Surrogate-model predictions

{"compound": "Ag2F (10-10) (P-3m1)/BaZnO2 (01-12) (P3121) interface", "method": "ML-estimated r²SCAN+rVV10", "remark": "this method failed a lab check: work of separation", "ideal work of separation (W_sep) [J m-2]": 1.42}
{"compound": "W (110) on a diamond-structured C (001) substrate", "method": "ML-estimated r²SCAN+rVV10", "remark": "this method failed its lab check", "separation work [J m-2]": 4.12}
{"compound": "Fm-3m Th(110) on Pm-3m PrCd(100)", "method": "ML-estimated r²SCAN+rVV10", "ideal work of separation (W_sep) [J m-2]": 1.97}
{"compound": "Zr3AlN (001) (Cmcm)/Cs2PtC2 (10-10) (P-3m1) interface", "method": "ML-estimated r²SCAN+rVV10", "remark": "this method failed a lab check: work of separation", "ideal work of separation (W_sep) [J m-2]": 1.15}
{"compound": "Ge (110) (Fd-3m)/NaInS2 (10-14) (R-3m) interface", "method": "ML-estimated r²SCAN+rVV10", "ideal work of separation (W_sep) [J m-2]": 0.61}
{"compound": "Ta2N (10-10) (P-31m)/CdSe (110) (F-43m) interface", "method": "ML-estimated r²SCAN+rVV10", "remark": "this method failed a lab check: work of separation", "ideal work of separation (W_sep) [J m-2]": 1.75}
{"compound": "BaSnO3 (100) (Pm-3m)/Cu2ZnGeTe4 (001) (I-4) interface", "method": "ML-estimated r²SCAN+rVV10", "ideal work of separation (W_sep) [J m-2]": 1.61}
{"compound": "Ru5Si3 (010) (Pbam)/Ni (100) (Fm-3m) interface", "method": "ML-estimated r²SCAN+rVV10", "ideal work of separation (W_sep) [J m-2]": 4.3}